## Na2IrO3 (space group C2/m), neutral O vacancy, O-rich
ML-DFT-r2SCAN results
energy of formation: 3.53 eV

## AgBiSeS (space group Cc), V_{S}⁰, S-rich limit
ML-r²SCAN+rVV10 results
energy of formation: 1.68 eV

## LuSc2TcC4 (space group Immm), neutral Lu vacancy, Lu-rich
ML-DFT-r2SCAN results
energy of formation: 5.16 eV

## Mg3Ag2Au3 (space group C2/m), neutral Mg vacancy, Mg-rich
ML-DFT-r2SCAN results
energy of formation: 1.37 eV